Estimated by a model fitted to DFT

| formula | symmetry | system | functional | remark | result |
|---|---|---|---|---|---|
| monoclinic HfO2 | - | substitutional silver on the hafnium sublattice paired with a fluorine atom occupying an oxygen site | estimated HSE06 | - | equilibrium binding energy at mid-gap 1.38 eV |
| α-Al2O3 | R-3c | Re-on-Al substitution next to a single Hf atom replacing Al | ML-estimated HSE06 | shallow levels aren't counted | +4/+3 thermodynamic level (from VBM) 0.69 eV |
| 4H-SiC | P63mc | vanadium (V, which isn't a vacancy) on Si's site next to interstitial Ni | surrogate HSE06 | - | binding energy (positive if they attract) (vanadium_Si(+1) + Ni_i(+1) → vanadium_Si–Ni_i(+2)) 0.15 eV |
| diamond cubic Si | Fd-3m | 1NN complex of a vacant Si site with Al at a site normally held by Si | surrogate HSE06 | shallow levels aren't counted | location of ε(0/-1) above the valence band edge 0.57 eV |